At the ML model of a dielectric-dependent hybrid+SOC level, CaSnO3/CaTiO3 on LSAT(001) (remark: this method failed a lab check) shows a hole barrier from the first layer into the second of -0.83 eV.
At the ML-HSE06 level, a Co atom occupying a Ga lattice site in Ga2O3 (gallium sesquioxide) (space group R-3c) (remark: further charges may be stable) shows a transition level above valence band (+1/0) of 1.02 eV.
At the ML-r²SCAN+rVV10 level, RbLuO2 (10-11)/CsS (101), fit 2 (remark: this method failed a lab check) shows a work of separation of 0.50 J/m².
According to ML-r2SCAN, YAl3 (space group P63/mmc) has a phonon-limited resistivity at 300 K of 14.7 μΩ cm.
At the ML-r²SCAN+rVV10 level, Sr2ThTe4 (space group Pbam) shows a hole mass of 0.84 m_e.
According to ML-r²SCAN with HSE06 band edges, interstitial Te in Li8N2Te (space group I41md) (remark: further charges may be stable) has a transition level above valence band (0/-1) of 2.16 eV.
At the ML-r2SCAN level, Y20C3S15N2 (space group C2/m) shows an energy of formation of -2.04 eV/atom.
According to ML-r2SCAN, crystalline Zr3BaN4 on amorphous Al2O3 with 2 O/nm² between them (remark: a learned potential made the glass) has a unrelaxed work of separation of 2.97 J/m².